Estimates, from a fitted model

# ML-estimated Debye temperature [K]; ML-estimated melting point [K]; ML-estimated atomic volume [Å^3]
Mo₆CSe₆: 220 1339 20.1
HfMoTa: 265 2541 18.68
Mo₄Ga₁₉.₆₈S₁.₃₂: 289 992 18.12
Li2SiPd3: 270 1255 13.48
rhombohedral Gd₂CoYO₆ (R3̄): 429 2218 12.73
V₃Ge₂: 482 1845 14.14
RbTlZrTe3: 134 1131 35.4
Ce₂Mg₃Cu₉As₇: 274 1351 16.98
Zr₂Sc₃Ge₅: 396 1962 18.92
AgCuO: 160 1216 14.75
orthorhombic CsGd₂Na₃Te₅ (Cmcm): 160 1304 35.1
tetragonal Al₂SeO₆ (P4₂/mnm): 849 1509 9.13
Ta25Sn3IrGe: 265 2316 18.05
cubic LiCd (Im3̄m): 219 780 18.54
Fe(SbSe₂)₂: 176 876 24.8
rhombohedral V₃S₂ (R3̄m): 472 1978 13.91
CePt₃B₀.₆₄Si₀.₃₆: 232 1753 16.54
GeIr₀.₁₀₈Rh₀.₉₇₂: 325 1505 14.77
HoPd₂Ga: 224 1527 17.77
Au0.56Cu0.44Te2: 188 901 26.4
Ag3HO4Te: 179 817 14.10
Pr₁.₈₅Ir₂Fe₀.₁₅O₇: 388 1769 12.63
Sr₀.₄Na₀.₆: 154 555 45.5
Tb₄Rh₇P₆: 353 2051 15.84